Estimates from a network trained on simulations for real and hypothetical materials

ML-r²SCAN run on Al₃Fe₃RhSn (I4/mmm, no. 139) finished: absorption cross section per particle volume (C_abs/V) for a small sphere immersed in water, 700 to 1350 nm = 4.80 μm²/μm³
ML-r²SCAN run on Ni4ZnAl5 (P4/mmm) finished: absorption cross section per particle volume (C_abs/V) for a small sphere immersed in water, 700 to 1350 nm = 5.59 μm²/μm³